Estimates, from a fitted model

ML-estimated energy of formation [eV/atom]
Ga4La: -0.52
CaO2: -2.26
PbZr0.62Ti0.38O3: -2.62
monoclinic RbFe(SO4)2 (C2/m): -1.77
GeBi2S4: -0.36
SrCdO2: -2.21
Gd2SeS2 (P-3m1): -2.38
Sb2SF12: -2.16
CdO2 (Pbca): -0.84
AsTeI: -0.11
orthorhombic Al3Rh5 (Pbam): -0.84
Si0.2N0.8C: 0.22
GeB6: 0.26
ordered Ba0.5Sr0.5I2: -2.00
BaK2O2: -1.94
LuPb: -0.55